Machine-learning estimates, not calculations

[ML-estimated r²SCAN+rVV10] Fm-3m NdS(100) on I-42d CuAlTe2(001) (remark: this method failed a lab check: work of separation): work of interfacial separation = 0.85 J/m2
[ML-estimated r²SCAN+rVV10] I41/a SrMoO4(001) on P-4m2 AlInAs2(001) [zincblende (100)]: work of interfacial separation = 0.41 J/m2
[ML-estimated r²SCAN+rVV10] YPt₂(111) deposited on Sc₂O₂S(0001) (remark: this method failed a lab check: work of separation): work of interfacial separation = 1.17 J/m2
[ML-estimated r²SCAN+rVV10] Rh(110) deposited on Pd(100): work of interfacial separation = 3.8 J/m2
[ML-estimated r²SCAN+rVV10] SiGe(110) deposited on TmOI(001): work of interfacial separation = 0.3 J/m2
[ML-estimated r²SCAN+rVV10] TaSi₂(10-11) deposited on Ni(100): work of interfacial separation = 5.03 J/m2
[ML-estimated r²SCAN+rVV10] P-3m1 SnS2(0001) on R-3 SbI3(0001): work of interfacial separation = 0.2 J/m2
[ML-estimated r²SCAN+rVV10] hexagonal YSi₂(10-10) deposited on Mn₂Au(103): work of interfacial separation = 2.31 J/m2
[ML-estimated r²SCAN+rVV10] LaSe(100) deposited on OsP₂(010) (remark: this method failed a lab check: work of separation): work of interfacial separation = 1.93 J/m2
[ML-estimated r²SCAN+rVV10] P63/mmc Ho(0001) on Fm-3m NdTe(100): work of interfacial separation = 1.68 J/m2
[ML-estimated r²SCAN+rVV10] Pm-3m HoMg(110) on R-3m NaScO2(10-14) (remark: this method failed a lab check: work of separation): work of interfacial separation = 1.12 J/m2
[ML-estimated r²SCAN+rVV10] ZrIr₃(100) deposited on Ca₃WO₆(001) (remark: this method failed a lab check: work of separation): work of interfacial separation = 2.53 J/m2
[ML-estimated r²SCAN+rVV10] R-3c LaCuO3(10-14) on Pnma HfSi(110): work of interfacial separation = 3.89 J/m2
[ML-estimated r²SCAN+rVV10] TbZn(110) deposited on ZrPtGe(001): work of interfacial separation = 3.12 J/m2
[ML-estimated r²SCAN+rVV10] Pnma TiSi(001) on P63/mmc Hf2S(10-10): work of interfacial separation = 2.25 J/m2
[ML-estimated r²SCAN+rVV10] CdSnAs₂(110) deposited on InGaAs₂(100) [zincblende (110)]: work of interfacial separation = 1.43 J/m2